Estimates for ideal, clean interfaces

| crystal | theory | remark | work of separation [J m-2] |
|---|---|---|---|
| P63/mmc CuScO2(11-20) deposited on Pm-3m KMgF3(100) | surrogate r2SCAN+rVV10 | - | 1.06 |
| I4/mmm NbGa3(101) on Pm-3m Cu3Au(100) | surrogate r2SCAN+rVV10 | - | 3.16 |
| Pnma PdSi(011) deposited on P63/mmc YCuO2(10-10) | surrogate r2SCAN+rVV10 | this method failed a lab check: work of separation | 1.62 |
| Cmcm TaB(010) deposited on C2/m ZnV2O6(201) | surrogate r2SCAN+rVV10 | this method failed a lab check: work of separation | 3.59 |
| Pm-3m NbRh3(111) deposited on Pm-3m CoAl(110) | surrogate r2SCAN+rVV10 | - | 4.57 |
| Pm-3m HoTl(111) deposited on P-3m1 CaCd2Sb2(10-11) | surrogate r2SCAN+rVV10 | this method failed a lab check: work of separation | 1.44 |
| Pm-3m Ti3AlC(100) deposited on P213 PdGa(110) | surrogate r2SCAN+rVV10 | - | 3.09 |
| I4/mmm TaNi2(110) deposited on Fm-3m Co2MnSi(110) | surrogate r2SCAN+rVV10 | - | 4.48 |